Machine-learning estimates, not calculations

Compound  Symmetry  Case  Functional  Remark  Result
c-boron arsenide  -  interstitial hydrogen complexed with an yttrium dopant on a boron site  surrogate HSE06  -  binding energy Eb (Y_B× + Hᵢ′ → (Y_B–Hᵢ)′, isolated defects minus complex) 0.42 eV
zinc-blende ZnS  No. 216  copper hopping between interstitial positions, q=0  estimated HSE06  -  migration barrier 0.4 eV
cubic Sc2O3  Ia-3  In on Sc's site next to Sr on Sc's site  surrogate HSE06  -  binding energy Eb (neutral pair from neutral constituents, isolated defects minus complex) 0.19 eV
zinc selenide  -  molybdenum hopping between interstitial positions, q=0  surrogate HSE06  -  migration barrier 1.1 eV
zinc oxide  -  interstitial chlorine complexed with an aluminum dopant on a zinc site  ML-predicted HSE06  -  binding energy Eb (Al_Zn• + Clᵢ• → (Al_Zn–Clᵢ)••, isolated defects minus complex) -0.62 eV
2H-tungsten diselenide  -  interstitial sodium complexed with an aluminum dopant on a tungsten site  estimated HSE06  shallow levels aren't counted  ε(−/2−) − Ev 0.61 eV
cubic yttrium oxide  No. 206  germanium dopant on an yttrium site complexed with a beryllium dopant on an yttrium site  ML-predicted HSE06  shallow levels aren't counted  ε(3−/4−) − Ev 5.57 eV
theta-alumina  -  interstitial iron complexed with an arsenic dopant on an oxygen site  ML-estimated HSE06  -  binding energy Eb (EF at the VBM, isolated defects minus complex) -2.29 eV
magnesium oxide  -  tin hopping between interstitial positions, q=0  ML-HSE06  -  migration barrier 0.64 eV
silicon  -  interstitial manganese complexed with zirconium on a lattice site  ML-predicted HSE06  -  binding energy Eb (Zr_Si× + Mnᵢ× → (Zr_Si–Mnᵢ)×, isolated defects minus complex) 0.39 eV
polar orthorhombic hafnium oxide  No. 29  iron hopping between interstitial positions, q=+1  ML-predicted r2SCAN  -  migration barrier 2.16 eV
carbon  No. 227  interstitial iron complexed with phosphorus on a lattice site  surrogate HSE06  shallow levels aren't counted  acceptor ionization energy (0/−) 4.21 eV
ZnTe  F-43m  Si migration by the vacancy mechanism, zinc-blende, on Te's site, paired with a vacancy of Te, charge +2  estimated HSE06  -  migration barrier 1.38 eV
ceria (CeO₂)  No. 225  interstitial sodium complexed with interstitial iron  ML-estimated HSE06  -  binding energy Eb (neutral pair from neutral constituents, isolated defects minus complex) 0.28 eV
β-Ga2O3  C2/m  Sr on Ga's site next to Ti on Ga's site  surrogate HSE06  -  binding energy Eb (EF at midgap, isolated defects minus complex) 0.67 eV
HfSiO4  I41/amd  Mg on Si's site next to P on Si's site  ML-estimated HSE06  shallow levels aren't counted  acceptor ionization energy (0/−) 1.29 eV